# Learned estimates of DFT results for possibly hypothetical materials

According to ML-DFT-r2SCAN, Pt35 Rh3 Ru2 (#225) has a formation energy of 0.01 eV per atom.

At the ML-DFT-HSE06 level, Ba3 Bi1 P1 (#194) shows a formation energy of -1.13 eV per atom.